Machine-learning estimates, not calculations

crystal; functional; remark; result
AgMg (110)/PbWO4 (001); estimated r2SCAN+rVV10; this method failed a lab check: a work of adhesion's change between two substrates; work of separation (WoS) 0.88 J m-2
MgTiO3 (01-12) with a Ni2Ge (001) overlayer; estimated r2SCAN+rVV10; this method failed a lab check: work of separation; work of interfacial separation 1.5 J m-2
I4/mmm Y2BiO2(001) on P-43m Cu3TaS4(100); estimated r2SCAN+rVV10; this method failed a lab check: work of separation; work of interfacial separation 1.96 J m-2
HgCdTe2 (100) [zincblende (110)] with a Ti2GaC (0001) overlayer; estimated r2SCAN+rVV10; this method failed a lab check: work of separation; work of interfacial separation 2.67 J m-2